Task: estimate the ML-r2SCAN with HSE06 band edges result for the lead vacancy (V(Pb)) in PbSnO3 (lead metastannate) [#147] (growth conditions giving the lowest defect formation energy) (remark: further charges may be stable).
Answer: formation energy with the Fermi level at midgap 2.31 eV

Task: estimate the ML-r2SCAN with HSE06 band edges result for carbon at the oxygen position (C(O)) in LiNbO2 (lithium niobite) [#160] (growth conditions giving the lowest defect formation energy) (remark: further charges may be stable).
Answer: formation energy with the Fermi level at midgap 1.84 eV

Task: estimate the ML-r2SCAN with HSE06 band edges result for Li on Ca's site in CaGeO3 [Pnma] (in the growth that favours it most) (remark: further charges may be stable).
Answer: formation energy with the Fermi level at midgap 1.14 eV

Q: What does ML-r2SCAN with HSE06 band edges give for Zn on Sn's site in Ag2ZnSnS4 [I-42m] (in the growth that favours it most) (remark: further charges may be stable)?
A: The formation energy with the Fermi level at midgap is 1.43 eV.

Q: What does ML-r2SCAN with HSE06 band edges give for Ag on Cd's site in Ag4CdSi2S7 [Cc] (in the growth that favours it most) (remark: further charges may be stable)?
A: The formation energy with the Fermi level at midgap is -0.40 eV.

Q: What does ML-r2SCAN with HSE06 band edges give for Ge vacancy in CrGe2 [P6222] (in the growth that favours it most) (remark: further charges may be stable)?
A: The formation energy with the Fermi level at midgap is 0.45 eV.

Q: What does ML-r2SCAN with HSE06 band edges give for interstitial H in PbCO3 [Pnma] (in the growth that favours it most) (remark: further charges may be stable)?
A: The formation energy with the Fermi level at midgap is 0.86 eV.

Task: estimate the ML-r2SCAN with HSE06 band edges result for carbon at the arsenic position (C(As)) in YAs2 [#9] (growth conditions giving the lowest defect formation energy) (remark: further charges may be stable).
Answer: formation energy with the Fermi level at midgap 3.52 eV

Q: What does ML-r2SCAN with HSE06 band edges give for a native silicon interstitial (Si(i)) in NaCa2Si3S9H [#2] (growth conditions giving the lowest defect formation energy) (remark: further charges may be stable)?
A: The formation energy with the Fermi level at midgap is 3.66 eV.

Task: estimate the ML model of the study of a defect (r2SCAN+rVV10, against HSE06's band edges) result for interstitial nitrogen (N(i)) in Mg3YAsP2 [#62] (remark: further charges may be stable).
Answer: energy of formation of the defect with the Fermi energy at the gap centre, in the growth limit that favours it 2.41 eV

Q: What does ML-r2SCAN+rVV10 with HSE06 band edges give for antisite silver on the protactinium sublattice (Ag(Pa)) in AgGa5PaCaNaS12 [#14] (growth conditions giving the lowest defect formation energy) (remark: further charges may be stable)?
A: The formation energy with the Fermi level at midgap is 1.20 eV.

Q: What does ML-r2SCAN+rVV10 with HSE06 band edges give for the selenium vacancy (V(Se)) in IrSiSe [#14] (growth conditions giving the lowest defect formation energy) (remark: further charges may be stable)?
A: The formation energy with the Fermi level at midgap is 3.00 eV.

Task: estimate the ML-r2SCAN with HSE06 band edges result for cadmium at the aluminum position (Cd(Al)) in AlP (aluminum phosphide) [#216] (growth conditions giving the lowest defect formation energy) (remark: further charges may be stable).
Answer: formation energy with the Fermi level at midgap 0.92 eV

Q: What does ML-r2SCAN+rVV10 with HSE06 band edges give for europium at the mercury position (Eu(Hg)) in ordered Mg0.75Hg0.25Se [#121] (growth conditions giving the lowest defect formation energy) (remark: further charges may be stable)?
A: The formation energy with the Fermi level at midgap is 1.16 eV.

Task: estimate the ML-r2SCAN+rVV10 with HSE06 band edges result for interstitial Mg in KMgF3 [Pnma] (in the growth that favours it most) (remark: further charges may be stable).
Answer: formation energy with the Fermi level at midgap -0.19 eV

Task: estimate the ML-r2SCAN with HSE06 band edges result for Nd substituting for Ag in Ag<sub>2</sub>SnSe<sub>3</sub> [Cc] (in the growth that favours it most) (remark: further charges may be stable).
Answer: formation energy with the Fermi level at midgap 1.52 eV

Task: estimate the ML-r2SCAN with HSE06 band edges result for arsenic at the oxygen position (As(O)) in weberite calcium pyroantimonate (growth conditions giving the lowest defect formation energy) (remark: further charges may be stable).
Answer: formation energy with the Fermi level at midgap 3.89 eV

Task: estimate the ML model of the study of a defect (r2SCAN, against HSE06's band edges) result for magnesium at the gallium position (Mg(Ga)) in Ga2O3 (gallium oxide) [#12] (remark: further charges may be stable).
Answer: energy of formation of the defect with the Fermi energy at the gap centre, in the growth limit that favours it 1.07 eV

Task: estimate the ML-r2SCAN+rVV10 with HSE06 band edges result for antisite copper on the silicon sublattice (Cu(Si)) in MgCu2SiSe2S2 [#42] (growth conditions giving the lowest defect formation energy) (remark: further charges may be stable).
Answer: formation energy with the Fermi level at midgap 1.32 eV

Task: estimate the ML-r2SCAN with HSE06 band edges result for the zinc vacancy (V(Zn)) in ZnCaSi2O6 [#15] (growth conditions giving the lowest defect formation energy) (remark: further charges may be stable).
Answer: formation energy with the Fermi level at midgap 1.51 eV

Task: estimate the ML model of the study of a defect (r2SCAN+rVV10, against HSE06's band edges) result for interstitial hydrogen (H(i)) in ordered InI0.5Br0.5 [#38] (remark: further charges may be stable).
Answer: energy of formation of the defect with the Fermi energy at the gap centre, in the growth limit that favours it 1.46 eV

Q: What does an ML model of the study of a defect (r2SCAN+rVV10, against HSE06's band edges) give for interstitial hydrogen (H(i)) in ordered Hg0.25Cd0.75S [#215] (remark: further charges may be stable)?
A: The energy of formation of the defect with the Fermi energy at the gap centre, in the growth limit that favours it is 0.90 eV.

Task: estimate the ML-r2SCAN+rVV10 with HSE06 band edges result for nitrogen at the tellurium position (N(Te)) in ordered ZnTe0.5Se0.5 [#160] (growth conditions giving the lowest defect formation energy) (remark: further charges may be stable).
Answer: formation energy with the Fermi level at midgap 1.37 eV

Q: What does ML-r2SCAN with HSE06 band edges give for the fluorine vacancy (Vac(F)) in V3Cd5S12F [#176] (growth conditions giving the lowest defect formation energy) (remark: further charges may be stable)?
A: The formation energy with the Fermi level at midgap is 0.26 eV.

Q: What does ML-r2SCAN with HSE06 band edges give for the barium vacancy (V(Ba)) in Ba2PN3 [#64] (growth conditions giving the lowest defect formation energy) (remark: further charges may be stable)?
A: The formation energy with the Fermi level at midgap is 1.52 eV.

Q: What does an ML model of the study of a defect (r2SCAN, against HSE06's band edges) give for interstitial hydrogen (H(i)) in CdHoLiP2 [#62] (remark: further charges may be stable)?
A: The energy of formation of the defect with the Fermi energy at the gap centre, in the growth limit that favours it is 1.43 eV.

Q: What does ML-r2SCAN with HSE06 band edges give for S on N's site in Ba4MgSi2N6 [Fddd] (in the growth that favours it most) (remark: further charges may be stable)?
A: The formation energy with the Fermi level at midgap is 2.18 eV.

Q: What does ML-r2SCAN with HSE06 band edges give for interstitial hydrogen (H(i)) in RbZn2BO3Cl2 [#155] (growth conditions giving the lowest defect formation energy) (remark: further charges may be stable)?
A: The formation energy with the Fermi level at midgap is 1.36 eV.

Task: estimate the ML-r2SCAN with HSE06 band edges result for the cadmium vacancy (V(Cd)) in wurtzite-stannite copper cadmium germanium selenide (growth conditions giving the lowest defect formation energy) (remark: further charges may be stable).
Answer: formation energy with the Fermi level at midgap 1.00 eV

Task: estimate the ML-r2SCAN+rVV10 with HSE06 band edges result for interstitial copper (Cu(i)) in cubic aluminum antimonide (growth conditions giving the lowest defect formation energy) (remark: further charges may be stable).
Answer: formation energy with the Fermi level at midgap 1.34 eV

Q: What does ML-r2SCAN with HSE06 band edges give for antisite silver on the zinc sublattice (Ag(Zn)) in In2ZnAg2S5 [#8] (growth conditions giving the lowest defect formation energy) (remark: further charges may be stable)?
A: The formation energy with the Fermi level at midgap is 0.07 eV.

Q: What does ML-r2SCAN with HSE06 band edges give for a native scandium interstitial (Sc(i)) in ScCuTe2 [#122] (growth conditions giving the lowest defect formation energy) (remark: further charges may be stable)?
A: The formation energy with the Fermi level at midgap is 2.54 eV.